Surrogate-model predictions

Calculations on PdCu3(100) deposited on CuAu(001) with estimated r²SCAN+rVV10 yield a work of separation of 3.52 J/m².
Calculations on R-3m Pt3Te4(0001) on P-3m1 MgBe2N2(0001) with estimated r²SCAN+rVV10 (remark: this method failed a lab check: work of separation) yield a work of separation of 0.39 J/m².